Surrogate-model predictions

At the surrogate r2SCAN+rVV10 level, P63/mcm Zr5Ge3(10-10) on P63/mmc Zr(10-11) shows a work of separation of 3.4 J/m².